A fitted model's guesses for known or invented materials (not first-principles results):

When rhombohedral SnMg2(PO4)2 [R-3] is calculated with ML-r²SCAN, the bulk modulus is 85 GPa.
When tetragonal KTl2NbSe4 [I-42m] is calculated with ML-r2SCAN+rVV10, the predicted band gap is 2.10 eV.
When CdTe/Zn0.375Cd0.625Te on CdS0.1875Te0.8125(001) is calculated with ML-HSE06+SOC (remark: this method failed a lab check), the hole barrier from the first layer into the second is 0.02 eV.
We ran ML-r2SCAN, quasi-harmonic to first order on tetragonal KAgC2 [P4/mmm] and found that its mean linear thermal expansion at 300 K by r2SCAN is 22.4 10⁻⁶/K.
We ran ML-r2SCAN+rVV10 on amorphous Ge31In42Se15S12 (remark: a learned potential made the glass) and found that its formation energy is -0.22 eV/atom.
We ran ML-r²SCAN on Fe5Si3 on Si(110), with segregated P and found that its interface energy is 1.45 J/m².
We ran ML-r2SCAN+rVV10 with HSE06 band edges on orthorhombic Ca2SiO4(100) with an orthorhombic AlGaN2(010) [wurtzite (10-10)] overlayer and found that its valence offset (film less substrate) is 1.25 eV.
When Pt with Te in solid solution (850 K) is calculated with ML-r²SCAN, the free energy of segregation to grain boundaries is -0.71 eV.
We ran ML-r2SCAN+U on a neutral F vacancy in FeZrF6 [R-3] (F-rich) and found that its defect formation energy is 6.49 eV.
When F_O in orthorhombic Dy2OS2 [Pnma] is calculated with ML-HSE06 (remark: further charges may be stable; 4f levels left out), the transition level above valence band (+1/0) is 3.00 eV.
When a neutral O vacancy in Ga8Si7CO28 [P1] (O-rich) is calculated with ML-r²SCAN, the defect formation energy is 3.50 eV.
When Se in Mo at 600 K is calculated with ML-r²SCAN, the free energy of segregation to grain boundaries is -1.47 eV.